Formula; Symmetry; Case; Method; Remark; Result
non-crystalline Se₀.₆₃Te₀.₂₁Sb₀.₁As₀.₀₆; -; -; ML-r2SCAN+rVV10; a learned potential made the glass; density 4.92 g/cm³
Sr4Sn2Se3S3F4; Pmn21; -; ML-r2SCAN; -; mean lattice thermal conductivity with one isotope of each element at 300 K by the Boltzmann equation in r2SCAN 1.46 W/(m K)
monoclinic Na₄SnTe₂MoO₁₃; #15; -; ML-r2SCAN+rVV10; -; electron effective mass 1.58 electron masses
non-crystalline Se₀.₄₇As₀.₃₃Zr₀.₂; -; -; ML-r2SCAN+rVV10; a learned potential made the glass; formation energy -0.59 eV/atom
non-crystalline C₀.₈₄Hf₀.₁B₀.₀₆ (mass density 3.424 g cm⁻³); -; -; ML-r2SCAN; a learned potential made the glass; static dielectric constant 12.1
hexagonal SrV₆Ge₆ (11-22) surface; #191; -; ML-r2SCAN; -; adsorption energy of Cl by r2SCAN -2.51 eV
Ni8Pt2Al; C2/m; -; ML-r2SCAN; -; formation energy -0.18 eV per atom
1T-TaS₂/ML PtS₂; -; -; ML-r2SCAN+rVV10 with HSE06 band edges; this method failed a lab check; electron barrier 0.96 eV
rhombohedral Ga₇Te₁₀ (01-12) surface; #155; from the bulk band edges; ML-r2SCAN+rVV10; -; ionization energy 5.21 eV
non-crystalline Sn₀.₃₉Al₀.₃In₀.₁₉Ga₀.₁₂O₁.₇; -; -; ML-r2SCAN+rVV10; a learned potential made the glass; formation energy -2.18 eV/atom
Mg7BeZn16S24; Pm; (11-1) surface; ML-r2SCAN; -; surface energy 0.53 J/m²
NaTmS₂ (10-14) [R-3m] with a Si₃Ge (112) [P-4m2] [diamond structure (110)] overlayer, fit 2; -; -; ML-r2SCAN+rVV10; this method failed a lab check; work of separation 0.81 J/m²
Eu2TmReO6; Fm-3m; -; ML-HSE06; 4f levels left out; estimated band gap 0.49 eV
Al(001) on TaN-ended Ta2N(10−11) (ε-Fe2N structure); -; -; ML-r2SCAN+rVV10; this method failed a lab check; work of separation 2.43 J/m²
cubic Ta (tantalum); #217; isolated Ge solute atom; ML-r2SCAN; -; heat of solution from its element -0.81 eV
amorphous Nb39W42Sr19; -; -; ML-r2SCAN; a learned potential made the glass; density 9.44 g/cm³
orthorhombic ZrNbFe (112) surface; #74; -; ML-r2SCAN; -; surface energy 2.29 J/m²
monoclinic Mg₂Zn₃Hg₄S₉; #7; -; ML-r2SCAN+rVV10; -; hole mass 1.12 m_e
monoclinic Mg₂TeCl₃; #14; -; ML-HSE06; -; estimated band gap 2.29 eV
SrIrSn; C2/m; -; ML-r2SCAN; -; estimated band gap 0.00 eV
AlP₀.₃₁₂₅As₀.₆₈₇₅/Ga₀.₅Al₀.₅P heterostructure (substrate: ZnSe₀.₉₃₇₅Te₀.₀₆₂₅(001)); -; -; ML-HSE06 with spin–orbit coupling; this method failed a lab check; electron barrier from the first layer into the second -0.06 eV
TiO₂ (100) [P4₂/mnm] with an InSe (0001) [R3m] overlayer; -; -; ML-r2SCAN+rVV10; this method failed a lab check; work of separation 0.20 J/m²
rhombohedral Fe₄Mg₃ (01-12) surface; #166; -; ML-r2SCAN; -; work function 3.62 eV
tetragonal GeZn₂; #129; -; ML-r2SCAN; -; bulk modulus 73 GPa
Ga₀.₁₂₅Al₀.₈₇₅Sb/GaSb heterostructure (substrate: GaSb(001)); -; -; ML-HSE06 with spin–orbit coupling; this method failed a lab check; hole barrier from the first layer into the second -0.39 eV
tetragonal Be₂MoLa; #123; -; ML-r2SCAN; -; plasma frequency 4.87 eV
Sr2Lu2O2Se3; C2/m; Sr on Lu's site; ML-r2SCAN with HSE06 band edges; further charges may be stable; transition level above valence band (0/-1) 0.45 eV
triclinic C₁₂H₁₄N₆Ni (001) surface; #2; from the bulk band edges; ML-HSE06; -; ionization energy 5.59 eV
MgZnAl4O8; F-43m; -; ML-r2SCAN; -; electron effective mass 0.40 electron masses
ZrSiTe/ML InSe; -; -; ML-r2SCAN+rVV10 with HSE06 band edges; this method failed a lab check; electron barrier 0.86 eV
Co (0001) coating on NaTaO₃ (010) (orthorhombic perovskite type); -; -; ML-r2SCAN+rVV10; this method failed a lab check; work of separation 0.72 J/m²
non-crystalline Se₀.₆₃Te₀.₂₁Ge₀.₁₆; -; -; ML-r2SCAN+rVV10; a learned potential made the glass; density 4.58 g/cm³